Properties predicted by machine learning for possibly hypothetical materials (not simulated directly)

TiIr3(100)/Sr2SnS4(010) by ML-r2SCAN+rVV10 with HSE06 band edges (remark: this method failed a lab check) → electron injection barrier 1.12 eV
AuTi2(PSe4)3 in R-3c, No. 167 by ML-hybrid DFT (HSE06) → predicted energy gap 1.26 eV
Nb2LaN in Cmcm, No. 63 by ML-DFT (r2SCAN) → E_f -0.74 eV/atom
SrV3O7 in Pnma, No. 62 by ML-hybrid DFT (HSE06) → predicted energy gap 3.83 eV
Sr2Zn2GaSb4Pd in P-4m2, No. 115 by ML-DFT (r2SCAN) → predicted energy gap 0.00 eV
Ru(0001) on a scheelite-type CaMoO4(112) substrate by ML-r2SCAN+rVV10 with HSE06 band edges → electron injection barrier 0.81 eV
BiB2O4F in P32, No. 145, fluorine-site sulfur by ML-hybrid DFT (HSE06) (remark: further charges may be stable) → E(0/1+) - E_VBM 1.96 eV
SrGa2Se4 in Cccm, No. 66 by ML-r2SCAN+rVV10 → E_f -1.23 eV/atom